Within ML-HSE06 with spin–orbit coupling, an In0.4375Ga0.5625As0.1875P0.8125/Zn0.5625Cd0.4375S0.9375Te0.0625 heterostructure, pseudomorphic on GaAs(001) (remark: this method failed a lab check) is found to have a valence band offset E_v(In0.4375Ga0.5625As0.1875P0.8125) − E_v(Zn0.5625Cd0.4375S0.9375Te0.0625) of 0.8 eV.
monolayer h-BN in contact with Ta(110) was studied in ML-r2SCAN+rVV10, where its unrelaxed work of adhesion equals 0.3 J/m^2.
Within ML-r2SCAN+rVV10, a-In0.47Sn0.3Hf0.23O1.765 (remark: a learned potential made the glass) is found to have a Young's modulus of 121 GPa.
Within ML-DFT-r2SCAN, Na8SiAs4 [Fd-3m] (remark: without LO-TO splitting) is found to have a highest optical phonon frequency at Γ of 347 1/cm.
Within ML-DFT-r2SCAN, a film of Be2Fe on F-terminated diamond(001) is found to have an interface energy per unit area of -1.6 J/m^2.
orthorhombic SrRh4As6 [No. 55] was studied in ML-DFT-r2SCAN, where its ΔE_f equals -0.7 eV per atom.
ThCo5P3H [P4mm] was studied in ML-DFT-r2SCAN, where its ΔE_f equals -0.6 eV per atom.
The (0001) surface of Mn2BrCl3 [P-3m1] (from the bulk band edges) was studied in ML-DFT-HSE06, where its E_vac − E_VBM equals 7.7 eV.